Estimated by a model fitted to DFT

P63/mmc La(0001) on I41/amd Sn(101) was studied in ML-r2SCAN+rVV10, where its interfacial work of separation equals 2.3 J/m². hexagonal Pt$_2$Si$_3$(0001) deposited on orthorhombic Ru$_5$Si$_3$(100) was studied in ML-r2SCAN+rVV10, where its interfacial work of separation equals 4.4 J/m². Within ML-r2SCAN+rVV10, cubic FeNi$_3$(110) deposited on CsCl-type ErMg(100) is found to have an interfacial work of separation of 3.57 J/m². Within ML-r2SCAN+rVV10, anatase-structured TiO$_2$(101) covered by Cu(111) (remark: this method failed a lab check: a work of adhesion's change between two substrates) is found to have an interfacial work of separation of 0.74 J/m². cubic LaPd$_3$(110) deposited on α-GaF$_3$(10$\bar{1}$4) was studied in ML-r2SCAN+rVV10 (remark: this method failed a lab check: work of separation), where its interfacial work of separation equals 1.93 J/m². cubic ZrN(100) deposited on tetragonal MoSi$_2$(101) was studied in ML-r2SCAN+rVV10, where its interfacial work of separation equals 2.38 J/m². Within ML-r2SCAN+rVV10, F-43m NiMnSb(110) on P63/mmc Ru(0001) is found to have an interfacial work of separation of 3.64 J/m². Cmcm Pd3S(001) on Pnma Ru2Si(100) was studied in ML-r2SCAN+rVV10, where its interfacial work of separation equals 3.45 J/m². Within ML-r2SCAN+rVV10, hexagonal BaAg$_5$(10$\bar{1}$0) deposited on orthorhombic Zn$_2$SnO$_4$(010) [spinel (110)] (remark: this method failed a lab check: work of separation) is found to have an interfacial work of separation of 2.43 J/m². Within ML-r2SCAN+rVV10, P3121 IrGe4(0001) on Fm-3m Ag(111) is found to have an interfacial work of separation of 1.84 J/m². Within ML-r2SCAN+rVV10, BaO(001) covered by Ti(0001) (remark: this method failed a lab check: a work of adhesion's change between two substrates) is found to have an interfacial work of separation of 1.63 J/m². trirutile ZnSb$_2$O$_6$(100) deposited on orthorhombic AlTaO$_4$(010) was studied in ML-r2SCAN+rVV10, where its interfacial work of separation equals 1.2 J/m². Within ML-r2SCAN+rVV10, P-3m1 Zr5Te6(10-11) on P4/mmm CoPt(101) is found to have an interfacial work of separation of 1.64 J/m². orthorhombic perovskite YScO$_3$(001) deposited on orthorhombic YCrO$_3$(001) was studied in ML-r2SCAN+rVV10, where its interfacial work of separation equals 3.48 J/m². BaO-terminated BaTiO$_3$(001) covered by Cu(001) was studied in ML-r2SCAN+rVV10 (remark: this method failed a lab check: a work of adhesion's change between two substrates), where its interfacial work of separation equals 0.68 J/m². rhombohedral MgAl$_2$Se$_4$(0001) deposited on orthorhombic inverse perovskite Sr$_3$SiO(100) was studied in ML-r2SCAN+rVV10, where its interfacial work of separation equals 0.46 J/m².